formula  symmetry  method  shear modulus [GPa]
Ca2TeS  R-3m  ML-r²SCAN+rVV10  34.2
Al3YSn  C2/m  ML-r²SCAN  36.9